Estimated by a model fitted to DFT

Within ML-estimated r²SCAN+rVV10, a Tc(0001) (P6$_{3}$/mmc)/Pt$_{3}$Ge$_{2}$(001) (Pnma) stack is found to have an ideal work of separation of 3.16 J/m². Within ML-estimated r²SCAN+rVV10, a Pd(100) (Fm-3m)/PtSb(10-10) (P6$_{3}$/mmc) stack is found to have an ideal work of separation of 2.81 J/m². Within ML-estimated r²SCAN+rVV10, a SrTl(111) (Pm-3m)/Ba$_{3}$SiO$_{5}$(110) (I4/mcm) stack (remark: this method failed a lab check: work of separation) is found to have an ideal work of separation of 1.2 J/m². Within ML-estimated r²SCAN+rVV10, a V$_{2}$AlC(10-10) (P6$_{3}$/mmc)/LaP(100) (Fm-3m) stack (remark: this method failed a lab check: work of separation) is found to have an ideal work of separation of 1.33 J/m². a W(110) (Pm-3n)/SrCl$_{2}$(110) (Fm-3m) stack was studied in ML-estimated r²SCAN+rVV10 (remark: this method failed a lab check: work of separation), where its ideal work of separation equals 1.23 J/m². Within ML-estimated r²SCAN+rVV10, Pm-3m Sr3BiN(110) on P-1 HfZrO4(001) [baddeleyite (001)] is found to have an ideal work of separation of 0.9 J/m². Within ML-estimated r²SCAN+rVV10, a Ta$_{3}$Al$_{2}$C(100) (P4$_{1}$32)/Mo$_{3}$Te$_{4}$(10-11) (R-3) stack is found to have an ideal work of separation of 2.37 J/m². an YGe$_{3}$(010) (Cmcm)/Rh(111) (Fm-3m) stack was studied in ML-estimated r²SCAN+rVV10, where its ideal work of separation equals 4.21 J/m². Within ML-estimated r²SCAN+rVV10, a HfRu(100) (Pm-3m)/PbS(100) (Fm-3m) stack (remark: this method failed a lab check: work of separation) is found to have an ideal work of separation of 2.63 J/m². an As(0001) (R-3m)/InGaO$_{3}$(0001) (P6$_{3}$/mmc) stack was studied in ML-estimated r²SCAN+rVV10 (remark: this method failed a lab check: work of separation), where its ideal work of separation equals 0.36 J/m². Within ML-estimated r²SCAN+rVV10, a CaZnF$_{4}$(001) (I4$_{1}$/a)/CaGeN$_{2}$(110) (I-42d) stack is found to have an ideal work of separation of 2.06 J/m². Ca-terminated CaSnO$_{3}$(010) (orthorhombic perovskite type) with a Tl(0001) overlayer was studied in ML-estimated r²SCAN+rVV10 (remark: this method failed a lab check: a work of adhesion's change between two substrates), where its ideal work of separation equals 0.57 J/m².